Predictions of a model fitted to DFT for possibly hypothetical materials (not calculations):

Crystal	Symmetry	Case	Functional	Ionization energy [eV]
(101̄4) BaReSbO₇ surface	R3̄	-	ML-r2SCAN+rVV10	7.41
Zn3SSe2	Cc	(115) surface	ML-r²SCAN	6.08
(101̄0) Na₂Sr₄(O₂)₅ surface	P6₃22	-	ML-r²SCAN	3.51
(0001) PtCdO₃ surface	R3̄	-	ML-r²SCAN	5.27
BaC2	C2/m	(111) surface	ML-r²SCAN	4.61
La2InO6	P-1	(010) surface	ML-r²SCAN	5.16
(110) Sr₂ThSe₄ surface	Pbam	-	ML-r2SCAN+rVV10	4.13
(0001) CdH₂Cl₂ surface	P3̄m1	-	ML-r2SCAN+rVV10	7.79